1. MgSiO₃ (magnesium metasilicate) (#148): ML-r²SCANh electronic contribution to the dielectric constant 3.0